# Surrogate-model predictions for possibly hypothetical materials

Q: What does ML-r2SCAN with HSE06 band edges give for LaSi on AlN(000-1) (remark: this method failed a lab check)?
A: The φBp is 2.89 eV.

Task: estimate the ML-r2SCAN with HSE06 band edges result for PdSn on Si(111), with segregated Cl (remark: this method failed a lab check).
Answer: φBp 0.54 eV

Q: What does ML-r2SCAN with HSE06 band edges give for Ta2Ni on top of diamond(110) (remark: this method failed a lab check)?
A: The φBp is 1.01 eV.

Q: What does ML-r2SCAN with HSE06 band edges give for RhGa on top of GaP(110) (remark: this method failed a lab check)?
A: The φBp is 0.91 eV.

Q: What does ML-r2SCAN with HSE06 band edges give for Ti2Cu3 on top of Si(110) (remark: this method failed a lab check)?
A: The φBp is 0.76 eV.

Q: What does ML-r2SCAN with HSE06 band edges give for V2B3 on top of Si(001), with Te segregation (remark: this method failed a lab check)?
A: The φBp is 0.75 eV.

Task: estimate the ML-r2SCAN with HSE06 band edges result for LaCu2 on top of GaN(0001) (remark: this method failed a lab check).
Answer: φBp 2.52 eV

Q: What does ML-r2SCAN with HSE06 band edges give for Pt2Si on InP(110) (remark: this method failed a lab check)?
A: The φBp is 0.95 eV.

Q: What does ML-r2SCAN with HSE06 band edges give for TiCu2Al on top of AlGaAs2(110) (remark: this method failed a lab check)?
A: The φBp is 1.02 eV.

Q: What does ML-r2SCAN with HSE06 band edges give for Hf3Si2 on top of 3C-SiC(001) (remark: this method failed a lab check)?
A: The φBp is 1.83 eV.

Q: What does ML-r2SCAN with HSE06 band edges give for VZn3 on top of GaSb(110) (remark: this method failed a lab check)?
A: The φBp is 0.15 eV.

Task: estimate the ML-r2SCAN with HSE06 band edges result for CoSn2 on top of GaAs(001) (remark: this method failed a lab check).
Answer: φBp 0.51 eV

Q: What does ML-r2SCAN with HSE06 band edges give for Zr3Ir on c-BN(001) (remark: this method failed a lab check)?
A: The φBp is 2.45 eV.

Task: estimate the ML-r2SCAN with HSE06 band edges result for Sc5Si3 on top of AlGaN2(10-10) (remark: this method failed a lab check).
Answer: φBp 2.60 eV

Task: estimate the ML-r2SCAN with HSE06 band edges result for YPb2 on top of 4H-SiC(000-1) (remark: this method failed a lab check).
Answer: φBp 1.15 eV

Task: estimate the ML-r2SCAN with HSE06 band edges result for VB2 on top of InAlAs2(001) (remark: this method failed a lab check).
Answer: φBp 0.83 eV

Q: What does ML-r2SCAN with HSE06 band edges give for Hf2Si on top of Ge(001) (remark: this method failed a lab check)?
A: The φBp is 0.17 eV.

Task: estimate the ML-r2SCAN with HSE06 band edges result for TiNi on top of CdSe(000-1) (remark: this method failed a lab check).
Answer: φBp 1.38 eV

Task: estimate the ML-r2SCAN with HSE06 band edges result for LaRh3 on top of InGaP2(001) (remark: this method failed a lab check).
Answer: φBp 1.01 eV

Task: estimate the ML-r2SCAN with HSE06 band edges result for ReB2 on top of GaAs(001) (remark: this method failed a lab check).
Answer: φBp 0.72 eV

Q: What does ML-r2SCAN with HSE06 band edges give for Er5Si3 on top of β-Ga2O3(100) (remark: this method failed a lab check; 4f levels left out)?
A: The φBp is 4.22 eV.

Q: What does ML-r2SCAN with HSE06 band edges give for Pt3Pb on top of Si(110) (remark: this method failed a lab check)?
A: The φBp is 0.47 eV.

Task: estimate the ML-r2SCAN with HSE06 band edges result for V3Pt on top of Ge(111) (remark: this method failed a lab check).
Answer: φBp 0.05 eV

Task: estimate the ML-r2SCAN with HSE06 band edges result for Sr5Ge3 on 4H-SiC(0001) (remark: this method failed a lab check).
Answer: φBp 2.10 eV

Q: What does ML-r2SCAN with HSE06 band edges give for Zr3Cu4Si2 on top of Si(110), with Mg segregation (remark: this method failed a lab check)?
A: The φBp is 0.81 eV.

Task: estimate the ML-r2SCAN with HSE06 band edges result for Zr2Ga on top of β-Ga2O3(001) (remark: this method failed a lab check).
Answer: φBp 4.30 eV

Task: estimate the ML-r2SCAN with HSE06 band edges result for RuSb on top of diamond(001) (remark: this method failed a lab check).
Answer: φBp 0.99 eV

Q: What does ML-r2SCAN with HSE06 band edges give for Ni2In on top of H-terminated diamond(001) (remark: this method failed a lab check)?
A: The φBp is 0.46 eV.

Task: estimate the ML-r2SCAN with HSE06 band edges result for Ta2Se on top of GaSb(001) (remark: this method failed a lab check).
Answer: φBp 0.11 eV

Q: What does ML-r2SCAN with HSE06 band edges give for ScIr on ZnSe(001) (remark: this method failed a lab check)?
A: The φBp is 1.51 eV.

Q: What does ML-r2SCAN with HSE06 band edges give for VIr3 on top of AlN(10-10) (remark: this method failed a lab check)?
A: The φBp is 2.67 eV.

Q: What does ML-r2SCAN with HSE06 band edges give for Lu5Si3 on top of In2AsP(001) (remark: this method failed a lab check)?
A: The φBp is 1.01 eV.